Output of a DFT surrogate for real and hypothetical materials (not first-principles results):

According to ML-HSE06, Cu3P2O8 (space group P4332) has an estimated band gap of 3.79 eV.

According to ML-HSE06, cubic K₃Na₂Yb₂AgBr₁₂ (space group Fm-3m) has an estimated band gap of 1.90 eV.

According to ML-HSE06, Ca5As2Bi2 (space group R-3m) has an estimated band gap of 0.00 eV.

According to an ML model of an optimally tuned hybrid with spin-orbit coupling, rhombohedral Bi₃RhO₆ (space group R-3) has an estimated band gap of 2.14 eV.

At the ML-DD-r²SCANH with spin-orbit coupling level, triclinic SrLa₂GdAgO₇ (space group P-1) shows an estimated band gap of 2.87 eV.

At the ML-HSE06 level, orthorhombic Y₂Al₂SiRuO₁₀ (space group Pmm2) shows an estimated band gap of 2.21 eV.

At the ML-HSE06 level, Zr2FeCoB4O12 (space group C2/c) shows an estimated band gap of 3.13 eV.

At the ML-HSE06 level, rhombohedral Rb₂BaCr₂O₈ (space group R-3m) shows an estimated band gap of 4.46 eV.

According to ML-HSE06, MgNiSi2O6 (space group Pm) has an estimated band gap of 5.13 eV.

According to ML-HSE06, hexagonal HgW₃S₆ (space group P6₃22) has an estimated band gap of 1.15 eV.

According to ML-HSE06, triclinic RbNpI₂Cl₆ (space group P-1) has an estimated band gap of 1.28 eV.

According to ML-HSE06, tetragonal ordered HgTe₀.₈S₀.₂ (space group I-4m2) has an estimated band gap of 0.00 eV.

According to ML-HSE06, rhombohedral ordered Rb₀.₅Na₀.₅HgBr₃ (space group R-3) has an estimated band gap of 3.35 eV.

At the ML-HSE06 level, rhombohedral FrK₂Ag₃Sb₂ (space group R-3m) shows an estimated band gap of 1.58 eV.

At the ML-HSE06 level, monoclinic GdMg₁₁PTe₄S₇ (space group Pc) shows an estimated band gap of 2.71 eV.

According to ML-HSE06, Hf2Co2SbAs (space group I-42d) has an estimated band gap of 1.59 eV.